Machine-learning estimates, not calculations

ML-r2SCAN+rVV10 run on Pm-3n Nb3Ge(100) on P6/mmm TaB2(0001) finished: work of separation = 4.77 J/m²
ML-r2SCAN+rVV10 run on P63mc PbI2(0001) on Fd-3m Si(110) finished: work of separation = 0.25 J/m²